ML-r2SCAN gives In at infinite dilution in bcc Mo an enthalpy of solution from the pure element of 0.84 eV.

ML-r2SCAN+rVV10 predicts that the tin dioxide (110)/titanium nitride (001) interface (remark: this method failed a lab check) has a work of separation of 1.74 J/m2.

ML-r2SCAN gives ZnAlPS (Pmn21) a heat of formation of -0.86 eV/atom.

ML-r2SCAN+rVV10 gives ZrGeTe4 in bilayer form (remark: this method failed a lab check) a work of separation of 0.347 J/m2.

ML-HSE06 gives Mg3ZrO5 (C2/m) a static dielectric constant of 18.0.

ML-r2SCAN predicts that FeCu9SiRh (R3m) has a heat of formation of -0.03 eV/atom.

ML-r2SCAN gives Ca2ScTaO6 (P21/c) (remark: without LO-TO splitting) a maximum zone-center phonon frequency (no LO-TO splitting) of 815 cm^-1.

ML-HSE06+SOC gives In0.5Ga0.5As0.8125P0.1875/InAs0.875Sb0.125 on Al0.6875Ga0.3125Sb(001) (remark: this method failed a lab check) a valence band lineup (In0.5Ga0.5As0.8125P0.1875 measured from InAs0.875Sb0.125) of 0.04 eV.

ML-r2SCAN gives CaNiCuIn5 (Imm2) a heat of formation of -0.27 eV/atom.

ML-HSE06 predicts that SrCaCuS3 (Cmcm) has an estimated energy gap of 0.00 eV.

ML-r2SCAN+rVV10 predicts that amorphous 76.2SiO2-13.3ZrO2-6.1La2O3-4.4Ga2O3 (mol%) (remark: a learned potential made the glass) has a mass density ρm of 3.25 g/cc.

ML-r2SCAN+rVV10 with HSE06 band edges gives an O_P center in Cu2CdP8 (P21/c) (remark: further charges may be stable) an acceptor ionization energy (0/-) of 0.91 eV.

ML-r2SCAN gives La2ZrPd3Ge4 (P-4m2) an unscreened plasma frequency of 3.03 eV.

ML-r2SCAN+rVV10 and PBEsol+U predicts that La6BeTe10 (R-3m) has a static dielectric constant of 18.4.

ML-r2SCAN predicts that Co at infinite dilution in bcc Cr has an enthalpy of solution from the pure element of 0.55 eV.

ML-r2SCAN+rVV10 with HSE06 band edges gives SrPd2(100) on a magnesium oxide (100) substrate (remark: this method failed a lab check) an n-SBH of 2.99 eV.

ML-HSE06+SOC gives InAs1−xPx (x = 0.875)/Al0.875Ga0.125As0.4375Sb0.5625 grown on InP(001) (remark: this method failed a lab check) a valence band lineup (InAs0.125P0.875 measured from Al0.875Ga0.125As0.4375Sb0.5625) of -0.47 eV.

ML-r2SCAN predicts that the (21-30) surface of Ni6GeSb (P-6m2) has a surface energy per unit area of 1.59 J/m2.

ML-r2SCAN predicts that amorphous zirconia with a La3Co overlayer (remark: a learned potential made the glass) has a work per unit area to separate the interface without relaxation of 3.58 J/m2.

ML-r2SCAN gives a V_Ag (q = 0) center in AgAuTe4 (P2/c) (Ag-rich) an energy of formation of 0.53 eV.

ML-r2SCAN and r2SCAN+rVV10 gives Ca3GaAuS6 (P4/nbm) an electronic dielectric constant of 6.58.

ML-r2SCAN+U gives the (01-12) surface of SnRe2O8 (P-3m1) an ionisation energy of 7.56 eV.

ML-HSE06 gives a C_O center in La3AlO6 (Cmc21) (remark: further charges may be stable) an acceptor ionization energy (0/-) of 3.20 eV.

ML-r2SCAN+rVV10 gives CaAgP(10-10) deposited on rhodium(111) (remark: this method failed a lab check) a work of separation of 3.05 J/m2.